Calculated results with some random noise added

compound; space group; system; functional; remark; result
CdTe; F-43m; interstitial Li diffusion, zinc-blende, charge +1; approximate r2SCAN; -; kinetic barrier to long-range diffusion (in all three dimensions) 0.52 eV
silicon; -; In on Si's site next to interstitial Cr; approximate HSE06; -; complex binding energy, In_Si(0) + Cr_i(+1) → In_Si–Cr_i(+1) 0.67 eV
zinc-blende GaAs; -; S-on-As substitution paired with the Se-on-As substitution at nearest-neighbour distance; approximate HSE06; the host may rearrange around S_As–Se_As(0); transition level below conduction band (+2/0) -0.42 eV
bulk hexagonal BN; -; C substituting for N next to substitutional C on the N site; approximate HSE06; -; transition level for -1/-2 relative to the VBM 4.14 eV
wurtzite ZnO; -; F on O's site next to interstitial H; approximate HSE06; F_O–H_i(+2) is lower with its parts further apart; binding energy of the complex formed via F_O(+1) + H_i(+1) → F_O–H_i(+2) -0.58 eV
BeO; P63mc; -2 state of Mg substituting Be and migrating via a Be vacancy, wurtzite; approximate HSE06; -; migration barrier (within the (0 0 1) plane) 1.54 eV
monoclinic HfO2; P21/c; fluorine atom at an interstitial site beside substitutional carbon on the oxygen sublattice; approximate HSE06; "C_O–F_i(+3) can rearrange into a lower defect; C_O–F_i(+1) can rearrange into a lower defect; C_O–F_i can rearrange into a lower defect"; +3/+1 ionization level above the VBM 2.84 eV
rutile SnO2; -; N_O-Zn_Sn complex; approximate HSE06; -; thermodynamic +2/0 level above the valence band 2.13 eV
La2O3; P-3m1; interstitial Ta atom with charge +5, hexagonal; approximate r2SCAN; -; migration barrier (within the (0 0 1) plane) 1.64 eV
germanium; -; Hf interstitial in charge state +2, unpaired electrons: 2; approximate HSE06; -; activation energy for migration (in all three dimensions) 1.52 eV
β-Ga2O3; -; nearest-neighbor pair of Sn in place of one Ga atom and substitutional S on the O sublattice; approximate HSE06; -; +3/+1 level, VBM-referenced 1.56 eV
LaAlO3; R-3c; mobile interstitial Br with charge +1, rhombohedral; approximate r2SCAN; -; migration enthalpy (in all three dimensions) 2.17 eV
bixbyite Y2O3; -; N on O's site next to interstitial H; approximate HSE06; -; fixed-charge binding energy for N_O(+2) + H_i(+1) → N_O–H_i(+3) -0.17 eV
HfSiO4; I41/amd; interstitially diffusing S in the +2 charge state, zircon-type; approximate r2SCAN; -; migration barrier (along [0 0 1]) 1.5 eV
α-quartz SiO2; -; first-neighbour pair formed by B occupying one Si site and substitutional Zr on the Si site; approximate HSE06; -; energy lowering upon pairing, B_Si(0) + Zr_Si(0) → B_Si–Zr_Si(0) 0.58 eV
zinc-blende SiGe; -; Ge vacancy and the F interstitial on neighbouring sites, an ordered alloy; approximate HSE06; "v_Ge–F_i can rearrange into a lower defect; v_Ge(0) can rearrange into a lower defect; F_i can rearrange into a lower defect"; association energy for v_Ge(0) + F_i(-1) → v_Ge–F_i(-1) 3.07 eV
crystalline InGaZnO4, with Ga and Zn ordered in rows; -; diffusing Be interstitials with charge +2; approximate r2SCAN; -; hopping barrier for long-range diffusion (along [0 1 0]) 1.12 eV
bixbyite In2O3; -; single O interstitial with the Hf-on-In substitution as its nearest neighbour; approximate HSE06; -; location of ε(+2/+1) above the valence band edge 0.55 eV
SiC; P63mc; +4 state of Zr interstitial, 4H; approximate r2SCAN; -; kinetic barrier to long-range diffusion (within the (0 0 1) plane) 1.32 eV
wurtzite GaN; P63mc; substitutional magnesium on the gallium sublattice beside substitutional boron on the gallium sublattice; approximate HSE06; -; complex binding energy for total charge 0 0.55 eV
Ni; -; Pd_Ni bound to a nearest-neighbour Ni vacancy, fcc; approximate r2SCAN; -; hopping barrier for long-range diffusion (in all three dimensions) 1.37 eV
θ-Al2O3; -; 1NN complex of Ga on the Al sublattice with F occupying one O site; approximate HSE06; -; +1/-1 ionization level above the VBM 5.32 eV
zinc-blende GaP; -; Ga vacancy next to the N_P substitutional defect; approximate HSE06; "N_P–v_Ga can rearrange into a lower defect; v_Ga can rearrange into a lower defect"; complex binding energy with E_F at the valence band's top -0.04 eV
Hf0.5Zr0.5O2 in hafnia's polar orthorhombic form, with Hf and Zr in alternate (001) planes; -; substitutional Si on the Hf site paired with a single Sr atom replacing Hf at nearest-neighbour distance; approximate HSE06; -; pair binding energy (Si_Hf(0) + Sr_Hf(-2) → Si_Hf–Sr_Hf(-2)) 1.01 eV